{"compound": "RbNdSe2 (0001) [R-3m] deposited on Bi2O2Se (103) [I4/mmm]", "method": "ML-r²SCAN+rVV10 with HSE06 band edges", "remark": "4f levels left out", "valence offset (film less substrate) [eV]": 1.55}
{"compound": "Mg4Pt5", "space_group": "Immm", "system": "(103) surface", "method": "ML-r²SCAN+rVV10", "work function [eV]": 4.27}
{"compound": "Bi2Ti3O9", "space_group": "P21/m", "method": "ML-r2SCAN", "electronic permittivity": 6.11}
{"compound": "Ba2SiSe2S2", "space_group": "P21/m", "method": "ML-r2SCAN", "static dielectric constant": 11.2}
{"compound": "In0.375Ga0.625As/InAs0.5625P0.4375 on In0.375Ga0.625As(001)", "method": "ML-HSE06 + SOC", "remark": "this method failed a lab check", "hole barrier from the first layer into the second [eV]": 0.05}
{"compound": "β-Al0.5Ga1.5O3/β-Al1.25Ga0.75O3 on β-Al0.75Ga1.25O3(010)", "method": "an ML model of a dielectric-dependent hybrid + SOC", "remark": "this method failed a lab check", "electron barrier from the first layer into the second [eV]": 0.85}
{"compound": "Ni9ZnGa2", "space_group": "P4/mmm", "method": "ML-r2SCAN", "predicted band gap [eV]": 0.00}
{"compound": "KNb5S8", "space_group": "Cm", "method": "ML-r2SCAN", "remark": "without LO-TO splitting", "highest zone-center phonon frequency [cm⁻¹]": 404}